Estimates from a network trained on simulations for materials that may not exist (not simulated directly)

ML-r2SCAN predicts that cubic ordered Nb0.5Ta0.5Ir (F-43m) has a bulk modulus of 285 GPa.

ML-r2SCAN predicts that tetragonal LaYAu (P4/nmm) has a predicted band gap of 0.00 eV.

ML-r2SCAN+rVV10 gives Cu3Au(111) deposited on Ti-ended Ti2AlN(0001) (211 MAX type) (remark: this method failed a lab check) a work of separation of 4.26 J/m².

ML-r2SCAN+rVV10 with HSE06 band edges gives a film of tetragonal CuAlSe2(101) on tetragonal CuGaTe2(110) a valence offset (film less substrate) of -0.70 eV.

ML-HSE06 gives monoclinic Ge2F3I (C2/m) a predicted band gap of 3.78 eV.

ML-r2SCAN+rVV10 with HSE06 band edges gives P63mc ZnO(0001)A on R-3 In6WO12(0001) a valence offset (film less substrate) of 0.91 eV.

ML-r2SCAN+rVV10 with HSE06 band edges gives a Sc monovacancy in monoclinic ScSbSe3 (P2/m) (in the growth that favours it most) (remark: further charges may be stable) a formation energy with Fermi level in mid gap of -0.30 eV.

ML-r2SCAN+rVV10 with HSE06 band edges gives a film of orthorhombic SrCaSi(001) on rhombohedral MoS2(0001) a valence offset (film less substrate) of 0.89 eV.

ML-r2SCAN predicts that LiPbB5O10 (P21/c) has a bulk modulus of 89 GPa.

ML-r2SCAN gives a neutral Pd monovacancy in hexagonal LiZn2Fe3Sb3Pd9 (P-6m2) (Pd-rich) a formation energy of 0.81 eV.

ML-r2SCAN predicts that hexagonal MgNi3B2 (P6_422) has a shear modulus of 96 GPa.

ML-r2SCAN, from the Fermi surface predicts that tetragonal SrTa2Zn5Pd2Ru2 (P4/mmm) has a mean plasma frequency of 3.24 eV.

ML-r2SCAN and r2SCAN+rVV10 gives orthorhombic RbSi3As3 (Pmn2_1) a static dielectric constant of 9.9.

ML-r2SCANh gives Zr2Ge4As6S3 (P63/mmc) an electronic permittivity of 10.4.

ML-HSE06 + spin-orbit coupling gives the InP/Al0.25Ga0.75As0.5Sb0.5 interface (substrate: InP(001)) (remark: this method failed a lab check) a hole barrier from the first layer into the second of -0.72 eV.

ML-r2SCAN+rVV10 predicts that Pb(001) on MgO(110) (rock salt structure) (remark: this method failed a lab check) has a work of separation of 0.79 J/m².

ML-r2SCAN with HSE06 band edges gives a La-for-S substitution in tetragonal ZrP2S6 (P4_2/m) (remark: further charges may be stable) a transition level above valence band (+1/0) of 1.77 eV.

ML-r2SCAN and r2SCAN+rVV10 gives monoclinic PtGeSe3 (C2/m) an electronic permittivity of 8.8.

ML-r2SCAN with hybrid band edges predicts that amorphous NbYO4 on monolayer WS2 (remark: a learned potential made the glass; this method failed a lab check) has an electron barrier of 1.17 eV.

ML-r2SCAN predicts that a neutral N vacancy in Th2Zr3N4 (P-3m1) (N-rich) has a formation energy of 4.09 eV.

ML-r2SCAN+rVV10 predicts that tetragonal Cs4CuGaTe4 (I-4) has a hole mass of 2.45 m_e.

ML-HSE06 predicts that triclinic MgSrF4 (111) (P-1) (from the bulk band edges) has an ionization energy of 9.77 eV.

ML-r2SCAN gives orthorhombic Rb2Ni2PdS4 (Fmmm) a hole mass of 3.7 m_e.

ML-HSE06 predicts that a Mg-for-Lu substitution in monoclinic lutetium orthotantalate (LuTaO4) (P2/c) (remark: further charges may be stable) has a transition level above valence band (0/-1) of 0.53 eV.

ML-r2SCAN+rVV10 gives amorphous Al62Hf31Ba7 oxide (remark: a learned potential made the glass) a formation energy of -3.41 eV/atom.

ML-HSE06 predicts that the (100) surface of TiFeO3 (P4mm) (from the bulk band edges) has an ionization energy of 5.13 eV.

ML-r2SCAN predicts that hexagonal Sm2ZrO4 (P-62c) has a formation energy of -3.43 eV per atom.

ML-r2SCAN+rVV10 with HSE06 band edges predicts that monoclinic CuAl(001)/cubic NaI(110) (remark: this method failed a lab check) has an electron barrier of 1.80 eV.

ML-r2SCAN+rVV10 gives amorphous B38H26Ce22N14 at 1.851 g/cm³ (remark: a learned potential made the glass) a Young's modulus of 104 GPa.

ML-HSE06 predicts that a Se-for-In substitution in cubic ordered In0.25Ga0.75As (P-43m) (remark: further charges may be stable) has a transition level above valence band (+1/0) of 0.94 eV.

ML-r2SCAN gives triclinic KNaSi2O5 (P-1) (at 300 K) an isotopically pure lattice thermal conductivity of 2.02 W/(m K).

ML-r2SCAN gives tetragonal W2Ir3Ga (P4/mmm) a bulk modulus of 312 GPa.